Output of a DFT surrogate for materials that may not exist (not calculations)

[ML-DFT (r2SCAN)] NdAg2Sn (Fm-3m): electrical resistivity at 300 K = 24.7 micro-ohm cm
[ML-DFT (r2SCAN)] Zr6ReBi2 (P-62m): electrical resistivity at 300 K = 94 micro-ohm cm
[ML-DFT (r2SCAN)] CeZn2 (Fd-3m): electrical resistivity at 300 K = 58 micro-ohm cm
[ML-DFT (r2SCAN)] NbFe3Ga2 (Cmc21): electrical resistivity at 300 K = 97 micro-ohm cm
[ML-DFT (r2SCAN)] La2Cu3Si5 (Ibam): electrical resistivity at 300 K = 25.3 micro-ohm cm
[ML-DFT (r2SCAN)] LaHfGe (I4/mmm): electrical resistivity at 300 K = 77 micro-ohm cm
[ML-DFT-PBEsol] MnPt3Co4 (C2/m): electrical resistivity at 300 K = 8.4 micro-ohm cm
[ML-DFT (r2SCAN)] Co3Ni4Pt7Rh6W2 (P4/mmm): electrical resistivity at 300 K = 21.8 micro-ohm cm
[ML-DFT (r2SCAN)] Sr2CuY (Fm-3m): electrical resistivity at 300 K = 62 micro-ohm cm
[ML-DFT (r2SCAN)] Mg26Ga9Sn9GePt5 (P312): electrical resistivity at 300 K = 40.6 micro-ohm cm
[ML-DFT (r2SCAN)] Ti2AlSiPd4 (P1): electrical resistivity at 300 K = 108 micro-ohm cm
[ML-DFT (r2SCAN)] LaYIr7 (Cm): electrical resistivity at 300 K = 97 micro-ohm cm
[ML-DFT (r2SCAN)] Tb5PmCd2Te8 (I2_12_12_1): electrical resistivity at 300 K = 56 micro-ohm cm
[ML-PBEsol with spin–orbit coupling] ScNb2Pd9 (I4/mmm): electrical resistivity at 300 K = 17.8 micro-ohm cm
[ML-DFT-PBEsol] NaNiGa2Te4 (P4/mmm): electrical resistivity at 300 K = 62 micro-ohm cm
[ML-DFT (r2SCAN)] Ba2Zn2Si3 (Cmcm): electrical resistivity at 300 K = 80 micro-ohm cm
[ML-PBEsol with spin–orbit coupling] La4NdZn3Ga3 (Pm-3m): electrical resistivity at 300 K = 110 micro-ohm cm
[ML-DFT (r2SCAN)] LiNdFeAg4Ge2 (Cmcm): electrical resistivity at 300 K = 47 micro-ohm cm
[ML-DFT-PBEsol] Mn8In2GaPt10 (R-3m): electrical resistivity at 300 K = 21.3 micro-ohm cm
[ML-DFT (r2SCAN)] NiIr2Sc (P4/mmm): electrical resistivity at 300 K = 15.4 micro-ohm cm
[ML-DFT (r2SCAN)] LaNi2Al3 (Cmcm): electrical resistivity at 300 K = 24.4 micro-ohm cm
[ML-DFT (r2SCAN)] Co3Be2B (Cmcm): electrical resistivity at 300 K = 18.1 micro-ohm cm
[ML-DFT (r2SCAN)] MoZn3 (R-3m): electrical resistivity at 300 K = 17.8 micro-ohm cm
[ML-DFT (r2SCAN)] Y3Rh2Ga3 (Cmcm): electrical resistivity at 300 K = 77 micro-ohm cm
[ML-DFT-PBEsol] Pt2Au3 (P-3m1): electrical resistivity at 300 K = 5.9 micro-ohm cm
[ML-DFT (r2SCAN)] Zr3Te4 (P63/m): electrical resistivity at 300 K = 117 micro-ohm cm
[ML-DFT (r2SCAN)] YVMo2N6 (P-1): electrical resistivity at 300 K = 119 micro-ohm cm
[ML-DFT (r2SCAN)] DyCuAl (P-62m): electrical resistivity at 300 K = 35.1 micro-ohm cm
[ML-DFT (r2SCAN)] Dy6MgZn2Sn2Ge4 (P4/mmm): electrical resistivity at 300 K = 43.7 micro-ohm cm
[ML-DFT (r2SCAN)] Pr6Mg23C (Fm-3m): electrical resistivity at 300 K = 135 micro-ohm cm
[ML-DFT (r2SCAN)] Y3Pd4 (R-3): electrical resistivity at 300 K = 33.3 micro-ohm cm
[ML-PBEsol with spin–orbit coupling] La8Co2Pt3Rh2 (P6mm): electrical resistivity at 300 K = 111 micro-ohm cm